- cubic Tl6CdBr8 [Fm-3m]: ML-r²SCAN+rVV10 predicted minimum direct band gap 2.48 eV